Estimates, from a fitted model

# ML-estimated work function [electron volts]; ML-estimated bulk modulus [GPa]; ML-estimated mean atomic volume [Å³]; ML-estimated melting point [K]; ML-estimated enthalpy of formation [eV/atom]
ZrS$_{1.57}$Se$_{0.43}$ = 5.30, 38.1, 23.1, 1571, -1.72
BaP2Se6 = 4.76, 22.2, 28.4, 963, -0.70
In0.87Al1.13HgSe4 = 5.38, 37.5, 26.5, 1210, -0.71
NbSi = 4.35, 196, 15.33, 2428, -0.64
TlBi$_{0.65}$Sb$_{0.35}$Te$_2$ = 4.75, 35.5, 33.4, 892, -0.25
TlBi$_{0.79}$Sb$_{0.21}$Te$_2$ = 4.76, 35.3, 33.5, 903, -0.25
Sn$_3$S$_{0.05}$O$_{4.95}$ = 5.04, 63, 14.61, 1333, -1.78
SnS$_{1.26}$Se$_{0.74}$ = 5.08, 31.8, 23.9, 947, -0.49
TiC$_{0.672}$N$_{0.288}$ = 3.86, 257, 10.23, 3167, -1.26
SnTe$_2$ (tin ditelluride) (Pmn2$_1$) = 5.12, 28.8, 31.8, 818, -0.20
NbSnO3 = 4.36, 37.3, 15.64, 1240, -2.27
FH$_6$NSnCl$_3$ = 4.91, 11.8, 14.69, 373, -0.80
Ag$_{0.86}$Ge$_{0.14}$ = 4.41, 98, 16.91, 963, 0.02
Si$_{0.0199}$Sn$_{0.9767}$Te = 4.73, 37.5, 31.6, 1031, -0.30
Nb2GeTe4 = 4.48, 52, 26.1, 1357, -0.55
TiGe = 4.20, 135, 16.14, 1821, -0.68
YTl$_6$Te$_3$I$_{21}$ = 5.07, 14.5, 41.1, 685, -0.50
InAs$_{0.95}$P$_{0.05}$ (F$\bar{4}$3m) = 4.62, 59, 27.7, 1136, -0.30
Ag$_{0.99}$Zr$_{0.01}$ = 4.35, 104, 17.09, 1226, 0.00
MoSnAg$_2$BeO$_7$ = 5.39, 88, 12.82, 1119, -1.66
ZrS0.6Se1.4 = 5.28, 37.0, 24.4, 1545, -1.59
Si0.95Ge0.05Ir = 5.17, 226, 13.96, 1859, -0.66
LiCu3O = 4.35, 98, 11.34, 1180, -0.61
ZrC$_2$ = 4.55, 193, 11.36, 2803, -0.48
CaTiS$_3$ (calcium titanium sulfide) = 5.05, 71, 20.1, 1396, -1.80
HoO2 = 4.62, 178, 12.44, 2451, -3.39
FeB$_{12}$ = 5.19, 230, 7.04, 1953, -0.12
Bi$_{1.5}$Sb$_{0.5}$Te$_{1.85}$Se$_{1.15}$ (R$\bar{3}$m) = 5.05, 42.7, 31.4, 901, -0.20
ZnS$_{0.9}$Se$_{0.1}$ = 5.34, 76, 20.0, 1796, -1.04
La$_5$O$_3$ = 2.61, 55, 24.5, 1861, -2.36
TlBi$_{0.3}$Sb$_{0.7}$Te$_2$ = 4.77, 35.6, 33.0, 861, -0.23
SrB$_4$ = 2.86, 144, 11.24, 2664, -0.43